Estimates, from a fitted model

Columns: ML-estimated band gap E_g [electronvolts]; ML-estimated Young's modulus [GPa]; ML-estimated thermal conductivity [W/(m K)]; ML-estimated atomic volume [Å³]
Br3O6Sm3W | 3.3, 111, 1.2, 16.47
As5Ba3InNa3Sc | 1.1, 57, 1.1, 28.4
Ba2.85Sr0.15V2O8 | 3.7, 86, 1.8, 15.83
MnO0.95N0.05 | 3.6, 147, 6.0, 11.10
CsNbSe1.84S0.16O7 | 4.0, 54, 1.2, 16.95
NaNd3As2Se10 | 1.5, 56, 0.66, 25.4
CuGa0.84In0.16S2 | 2.2, 90, 3.8, 19.19
Ga1.53Fe0.47O3 | 2.8, 218, 8, 10.42
Cs2AgBi0.29Sb0.71Br6 | 2.1, 23.2, 0.35, 35.9
Nb2O7Rb2Sr | 3.4, 120, 1.5, 15.28
NaInS0.54Se1.46 | 2.6, 55, 1.2, 23.7
RbIn(SiSe3)2 | 2.4, 31.4, 0.71, 28.2
Ni0.5Mg0.5O | 4.1, 268, 22, 9.21
CaGd2MnS6 | 1.5, 82, 1.1, 21.2
Zn0.63Fe0.37S | 2.0, 79, 3.7, 19.21
Cd4Sb4Sn | 0.39, 48.4, 1.3, 30.1